Machine-learning estimates, not calculations

formula & method & work per unit area to separate the interface into two free surfaces [J m⁻²] \\
\hline
I4/mmm MoSi2(001) on Cmcm Nb2B3(111) & ML-predicted r2SCAN+rVV10 & 3.47 \\